ML estimates for possibly hypothetical materials (not first-principles results)

Calculations on Ac3AlSe6 (Cmc2_1) with ML-r²SCAN yield a bulk modulus K of 47.8 GPa. With ML-r²SCAN+rVV10, we obtain for bilayer CrSe3 (remark: this method failed a lab check) a work of adhesion of 0.367 J m-2.